Estimated by a model fitted to DFT

ML-HSE06 run on B1 MgO, La_Mg-V_Mg pair finished: pair binding energy for neutral pair from neutral constituents (energy released on pairing) = 6.75 eV